Compound & Symmetry & Case & Method & Defect formation energy [eV] \\
\hline
RuBa₄O₆ & #167 & neutral oxygen vacancy (V_O), O-rich & ML-r2SCAN meta-GGA & 4.71 \\